Rough figures, taken from calculations and perturbed at random

Q: What does approximate HSE06 give for one Mg atom in place of a host In atom paired with Mg at a site normally held by In at nearest-neighbour distance in bixbyite In2O3 (remark: the host may rearrange around Mg_In–Mg_In(+1))?
A: The transition level above valence band (+1/0) is 0.75 eV.

Q: What does approximate HSE06 give for a complex of silver on the cadmium site and a vacant cadmium site in zinc-blende CdTe (remark: Ag_Cd–v_Cd(-3) is lower with its parts further apart; Ag_Cd–v_Cd can rearrange into a lower defect)?
A: The (-2/-3) level measured from the valence band maximum is 1.24 eV.